Estimates from a network trained on simulations for materials that may not exist (not first-principles results).

[ML-r2SCAN meta-GGA] ScNi2 on top of ZnSe(001): γ_int = 0.0 J m⁻²
[ML-DFT (PBEsol)] B16CuLa9Pd8Ti2 [#160]: G-modulus = 57 GPa
[ML-r2SCAN meta-GGA] melt-quenched amorphous Sn0.64Ga0.28Zn0.08O1.78 (remark: a learned potential made the glass): εs = 14
[ML-r2SCAN meta-GGA] ClHLiO2P [#148]: electron effective mass = 2.0 m_e
[ML-DFT (PBEsol)] BaInO [#51]: electrical resistivity at 300 K = 37 μΩ cm
[ML-r2SCAN+rVV10 with HSE06 band edges] Pm-3m BaMoO3(110) on C2/c ZrMo2O8(001) (remark: this method failed a lab check): barrier height ΦBn = 0.5 eV
[ML-r2SCAN meta-GGA] TlP3O8 [P-3]: predicted energy band gap = 5.0 eV
[ML-r2SCAN with hybrid band edges] amorphous Ga0.8In0.2O1.29N0.14 on GaN (remark: a learned potential made the glass; this method failed a lab check): conduction band offset (Ga0.8In0.2O1.29N0.14 minus GaN) = -0.5 eV
[ML-r2SCAN+rVV10 with HSE06 band edges] Au(111) [Fm-3m]/Bi2OS2(001) [P4/nmm] interface (remark: this method failed a lab check): barrier height ΦBn = -0.2 eV
[ML-RPBE] Ba8Ge12MgRh16Sc3 [#115], (112) surface: nitrogen adsorption energy calculated with the RPBE functional = -0.3 eV
[ML-r2SCAN+rVV10] As2HgSn [#59], neutral Vac_Hg defect, Hg-rich: E_form = 0.8 eV
[ML-r2SCAN+rVV10] K4O5W [#2], (001) surface: surface formation energy = 0.4 J m⁻²
[ML-RPBE] Hf3OZr [#8], (20-1) surface: oxygen adsorption energy calculated with the RPBE functional = -3.3 eV
[ML-DD-RSH-CAM] BaTe [#225], Vac_Te defect (remark: further charges may be stable): donor level (+/0) above Ev = 2.6 eV
[ML-r2SCAN meta-GGA] Hf15MgSi16 [#8]: formation energy per atom = -0.8 eV per atom
[ML-r2SCAN+rVV10] CuFO2 [#20] (remark: without LO-TO splitting): highest phonon wavenumber at q = 0 (without LO–TO splitting) = 1190 cm⁻¹
[ML-r2SCAN meta-GGA] ZrN on top of ZnS(110): γ_int = 1.0 J m⁻²
[ML-r2SCAN+rVV10] AlBiCd2MoO13Y2 [#14]: formation energy per atom = -2.3 eV per atom
[ML-r2SCAN, quasi-harmonic to first order] SrLa31 [Pm-3m]: r²SCAN orientation-averaged coefficient of linear thermal expansion at room temperature = 12 ppm/°C
[ML-r2SCAN+rVV10] Cd4MgSe5 [#36], (100) surface: surface formation energy = 0.4 J m⁻²
[ML-r2SCAN meta-GGA] C7NbNi2Ta6Ti2 [#157]: plasma frequency = 2.5 eV
[an ML model of a dielectric-dependent hybrid + SOC] PbTiO3/La0.5Y0.5ScO3, strained to Ba0.5Pb0.5Hf0.25Sn0.75O3 (001) (remark: this method failed a lab check): CBM of La0.5Y0.5ScO3 relative to PbTiO3 = 2.8 eV
[ML-DD-RSH-CAM] WN2 [P63/mmc], N vacancy (remark: further charges may be stable): donor level (+/0) above Ev = 0.6 eV
[ML-r2SCAN meta-GGA] Au2BiIn3Mg [#7]: plasma frequency = 4.6 eV